We used a machine-learned model to estimate what the named method would give for every value below; these are not calculations or measurements. Some random noise has been added.

The ML-predicted HSE06 functional places the binding energy (positive if they attract) (between neutral defects) for a Sb-for-Hf substitution neighboring an O vacancy defect in ordered Hf₀.₅Zr₀.₅O₂ (Pc, ordered alloy phase) at 1.55 eV.
Evaluating the binding energy (positive if they attract) (between neutral defects) for a defect pair of interstitial B and substitutional P on the In site in InGaZnO4 (P2/m, ordered alloy) with ML-predicted HSE06 gives about 2.2 eV.
The binding energy (positive if they attract) (between neutral defects) that ML-predicted HSE06 assigns to the complex formed by a copper-for-cerium substitution and a magnesium-for-cerium substitution in ceria (cerium dioxide) is 0.1 eV.
ML-predicted HSE06 puts the E_bind (neutral defects, energy released on pairing) for a complex of a Te-for-N substitution and a Cr-for-Ga substitution (Te_N–Cr_Ga) in wurtzite gallium(III) nitride at 0.9 eV.
This section concerns the vacancy–Se complex (V_O–Se_O) in α-quartz GeO2, whose binding energy (positive if they attract) (between neutral defects) in ML-predicted HSE06 is 0.11 eV.
Note on fluorine in an interstitial position neighboring vanadium in an interstitial position in rutile (TiO2): binding energy (positive if they attract) (between neutral defects) with ML-predicted HSE06 is about 3.7 eV.
